# Output of a DFT surrogate

crystal; space group; functional; bulk modulus B [GPa]
LiSbTeO6; P4/mmm; ML-r2SCAN+rVV10; 149